formula	functional	remark	WF_eff [eV]
largely disordered Y₃Tl–a-Al₂O₃ interface, with 7 O/nm² at the interface	ML-DFT (r2SCAN)	a learned potential made the glass; this method failed a lab check	3.18
largely disordered LaY–a-ZrO₂ interface	ML-DFT (r2SCAN)	a learned potential made the glass; this method failed a lab check	3.53
crystalline Ta₃AgC₄–a-HfO₂ interface, with 4.5 O/nm² at the interface	ML-DFT (r2SCAN)	a learned potential made the glass; this method failed a lab check	4.01
crystalline PbW on amorphous Al2O3	ML-DFT (r2SCAN)	a learned potential made the glass; this method failed a lab check	4.16
crystalline TaPb–a-Al₂O₃ interface, with 2 O/nm² at the interface	ML-DFT (r2SCAN)	a learned potential made the glass; this method failed a lab check	4.16
Zr3Ru on amorphous Al2O3	ML-DFT (r2SCAN)	a learned potential made the glass; this method failed a lab check	3.66
crystalline Al₃W–a-Al₂O₃ interface, with 7 O/nm² at the interface	ML-DFT (r2SCAN)	a learned potential made the glass; this method failed a lab check	3.52
crystalline HfTaC2 on amorphous Al2O3 with 7 O/nm² between them	ML-DFT (r2SCAN)	a learned potential made the glass; this method failed a lab check	4.13
Ni₃V–a-ZrO₂ interface	ML-DFT (r2SCAN)	a learned potential made the glass; this method failed a lab check	4.29
RuW–a-HfSiO₄ interface	ML-DFT (r2SCAN)	a learned potential made the glass; this method failed a lab check	4.38
BeRu–a-ZrO₂ interface	ML-DFT (r2SCAN)	a learned potential made the glass; this method failed a lab check	4.17
BeTa–a-SiO₂ interface	ML-DFT (r2SCAN)	a learned potential made the glass; this method failed a lab check	4.00
crystalline Hf₃Al–a-ZrO₂ interface, with 2 O/nm² at the interface	ML-DFT (r2SCAN)	a learned potential made the glass; this method failed a lab check	3.56
crystalline MgIr–a-HfSiO₄ interface	ML-DFT (r2SCAN)	a learned potential made the glass; this method failed a lab check	4.24
Ti₃Mg–a-HfO₂ interface	ML-DFT (r2SCAN)	a learned potential made the glass; this method failed a lab check	3.39
crystalline NbZrN2 on amorphous HfSiO4	ML-DFT (r2SCAN)	a learned potential made the glass; this method failed a lab check	4.13
Pt₃Sr–a-HfO₂ interface, with 7 O/nm² at the interface	ML-DFT (r2SCAN)	a learned potential made the glass; this method failed a lab check	4.98
W3Tl on amorphous HfO2	ML-DFT (r2SCAN)	a learned potential made the glass; this method failed a lab check	4.05
AlPb–a-HfO₂ interface	ML-DFT (r2SCAN)	a learned potential made the glass; this method failed a lab check	3.61
crystalline Nb₃VC₄–a-Al₂O₃ interface, with 2 O/nm² at the interface	ML-DFT (r2SCAN)	a learned potential made the glass; this method failed a lab check	5.19
Cu₃Hf–a-HfO₂ interface	ML-DFT (r2SCAN)	a learned potential made the glass; this method failed a lab check	3.75
Cr₃Al–a-ZrO₂ interface	ML-DFT (r2SCAN)	a learned potential made the glass; this method failed a lab check	3.94
Ru₃In–a-Al₂O₃ interface	ML-DFT (r2SCAN)	a learned potential made the glass; this method failed a lab check	4.23
Pt3Sn on amorphous HfSiO4	ML-DFT (r2SCAN)	a learned potential made the glass; this method failed a lab check	5.07
Cd₃Pb–a-ZrO₂ interface	ML-DFT (r2SCAN)	a learned potential made the glass; this method failed a lab check	3.98
Hf₃Sn–a-HfSiO₄ interface	ML-DFT (r2SCAN)	a learned potential made the glass; this method failed a lab check	3.98
crystalline TaRh–a-HfO₂ interface	ML-DFT (r2SCAN)	a learned potential made the glass; this method failed a lab check	4.05
AgAl–a-HfO₂ interface	ML-DFT (r2SCAN)	a learned potential made the glass; this method failed a lab check	3.52
GaNb on amorphous Al2O3 with 2 O/nm² between them	ML-DFT (r2SCAN)	a learned potential made the glass; this method failed a lab check	4.48
FeSi₃–a-HfSiO₄ interface	ML-DFT (r2SCAN)	a learned potential made the glass; this method failed a lab check	4.39
Zn₃Al–a-HfO₂ interface	ML-DFT (r2SCAN)	a learned potential made the glass; this method failed a lab check	3.60
V₃Sn–a-Al₂O₃ interface	ML-DFT (r2SCAN)	a learned potential made the glass; this method failed a lab check	4.17